Estimates for ideal, clean interfaces

{"compound": "P6₃/mmc NiAs (101̄0) on top of Fd3̄m HfMo₂ (100)", "method": "ML-predicted r²SCAN+rVV10", "work of separation (WoS) [J/m²]": 3.93}
{"compound": "I4/m Ti₅Se₄ (110) on top of I4/mcm Zr₂Ni (110)", "method": "ML-predicted r²SCAN+rVV10", "work of separation (WoS) [J/m²]": 2.05}
{"compound": "Im-3m Cs(111) on Pm-3m YAg(111)", "method": "ML-predicted r²SCAN+rVV10", "work of separation (WoS) [J/m²]": 0.82}
{"compound": "Cmc2₁ Ag₅SbS₄ (110) on top of I4̄2d AgAlTe₂ (101)", "method": "ML-predicted r²SCAN+rVV10", "work of separation (WoS) [J/m²]": 0.58}
{"compound": "Pm3̄m ScF₃ (110) on top of Pnma Sb₂Se₃ (101)", "method": "ML-predicted r²SCAN+rVV10", "work of separation (WoS) [J/m²]": 0.38}
{"compound": "Pnma SrRuO₃ (010) on top of I4̄ Cu₂ZnSnSe₄ (100)", "method": "ML-predicted r²SCAN+rVV10", "remark": "this method failed a lab check: work of separation", "work of separation (WoS) [J/m²]": 1.09}
{"compound": "Pnnm PtGe₂ (010) on top of I4̄2d CuAlSe₂ (110)", "method": "ML-predicted r²SCAN+rVV10", "remark": "this method failed a lab check: work of separation", "work of separation (WoS) [J/m²]": 1.05}
{"compound": "P4₂/n Nb₃Si (110) on top of I4/mcm V₅Si₃ (101)", "method": "ML-predicted r²SCAN+rVV10", "work of separation (WoS) [J/m²]": 4.88}